Estimated by a model fitted to DFT

crystal & theory & remark & result \\
\hline
P6/mmm La₁₀Si₈O₃(101̄0)/Pnma Co₂Si(100) & ML-predicted r2SCAN+rVV10 & - & ideal work of separation (W_sep) 3.92 J/m^2 \\
R3̄m PtCoO₂(011̄2)/Fm3̄m LaP(100) & ML-predicted r2SCAN+rVV10 & this method failed a lab check: work of separation & ideal work of separation (W_sep) 1.7 J/m^2 \\
Li₂O(110) (antifluorite structure)–Ti(0001) interface & ML-predicted r2SCAN+rVV10 & this method failed a lab check: a work of adhesion's change between two substrates & separation work 2.2 J/m^2 \\
P3̄1c Ti₆O(0001)/P4₂/nmc HfO₂(001) & ML-predicted r2SCAN+rVV10 & this method failed a lab check: work of separation & ideal work of separation (W_sep) 3.17 J/m^2 \\